crystal & symmetry & method & resistivity–mean free path product (ρλ) [×10⁻¹⁶ Ω m²] \\
\hline
SrAlZn$_{5}$Ge$_{3}$MoRh$_{6}$ & P6$_{3}$mc & ML-r2SCAN & 27.4 \\
Pt$_{3}$Li$_{2}$Si & R$\bar{3}$m & ML-r2SCAN & 17.0 \\